Rough figures, taken from calculations and perturbed at random

formula, space group, system, functional, remark, result
diamond cubic Si, Fd-3m, Se_Si-O_i pair, approximate HSE06, -, binding energy (positive if they attract) (Fermi level at the conduction band's bottom) -0.09 eV
monoclinic HfO2, -, N_O-V_O pair, approximate HSE06, the host may rearrange around N_O–v_O(+7); N_O–v_O(+7) may not be converged; N_O(+5) may not be converged, "complex binding energy, N_O(+5) + v_O(+2) → N_O–v_O(+7) -0.98 eV"
α-Al2O3, -, Ca at a site normally held by Al next to Ti substituting for Al, approximate HSE06, -, stabilization energy of the pair in Ca_Al(-1) + Ti_Al(+1) → Ca_Al–Ti_Al(0) 0.79 eV
4H-SiC, -, Mg on Si's site next to Sc on Si's site, approximate HSE06, -, Fermi-level-dependent binding energy at the conduction band's bottom -0.83 eV
alpha-quartz SiO2, P3221, As_Si substitution next to Mg replacing a Si atom, approximate HSE06, As_Si–Mg_Si(-3) has rearranged away from the named sites; the host may rearrange around As_Si–Mg_Si(-3); As_Si–Mg_Si(-3) may not be converged, fixed-charge binding energy (q = -3) -1.28 eV
monoclinic ZrO2, -, Cl replacing an O atom paired with Mg replacing a Zr atom, approximate HSE06, -, binding energy of the neutral pair 5 eV
CuAu-type InGaAs2, -, "C occupying one As site in the first coordination shell of one Be atom in place of a host Ga atom, an ordered alloy", approximate HSE06, -, pair binding energy at total charge -2 -0.93 eV
bulk hexagonal BN, -, substitutional oxygen on the nitrogen sublattice beside a Mg_B substitution, approximate HSE06, -, fixed-charge binding energy (q = 0) 3.39 eV
zinc-blende GaSb, F-43m, Zn on Ga's site next to interstitial H, approximate HSE06, -, binding energy for all-neutral constituents 1.32 eV
"crystalline InGaZnO4, with Ga and Zn ordered in rows", -, tin in place of one gallium atom next to a fluorine interstitial, approximate HSE06, F_i can rearrange into a lower defect, binding energy of the neutral pair 2.74 eV
wurtzite GaN, -, Al on Ga's site next to C on Ga's site, approximate HSE06, -, binding energy (positive if they attract) (between neutral defects) -0.08 eV
sinoite (Si2N2O), -, vacancy of O next to a vacancy of Si, approximate HSE06, the host may rearrange around v_O–v_Si(+2); a lower state of v_O–v_Si(+2) may be missing; v_Si can rearrange into a lower defect, binding energy (positive if they attract) (v_O(+2) + v_Si(0) → v_O–v_Si(+2)) 4.79 eV
litharge-type SnO, -, complex of a sodium atom occupying a tin site and interstitial hydrogen, approximate HSE06, -, binding energy (positive if they attract) (between neutral defects) 1.24 eV
bixbyite In2O3, Ia-3, "complex of W in place of one In atom and an extra, interstitial H atom", approximate HSE06, -, binding energy (positive if they attract) (between neutral defects) -0.34 eV
wurtzite AlN, -, interstitial H next to interstitial H, approximate HSE06, -, binding energy evaluated at the conduction band's bottom -0.37 eV
β-Si3N4, -, Al at a Si site paired with C on the N site, approximate HSE06, -, reaction energy gain for Al_Si(-1) + C_N(-1) → Al_Si–C_N(-2) -1.07 eV